compound; space group; functional; ρλ figure of merit along the worst transport axis [×10⁻¹⁶ Ω m²]
BaAgMgCr₂; I4̄m2; ML-r²SCAN+rVV10; 46.6
Hf₂NiMo₆; P6/mmm; ML-DFT-r2SCAN; 14.0
YNbCSb; P-3m1; ML-DFT-r2SCAN; 32.7
Mg₄ZnCu₃; Pmm2; ML-DFT-r2SCAN; 13.7
SrMgPtAl; Amm2; ML-DFT-r2SCAN; 36.6
ordered MgIn₀.₇₅Ga₀.₂₅; P4/mmm; ML-DFT-r2SCAN; 9.4
Y₂NiRh₄As₃; P4̄m2; ML-DFT-r2SCAN; 37.2
Y₂PdTe₆; Cmmm; ML-DFT-r2SCAN; 294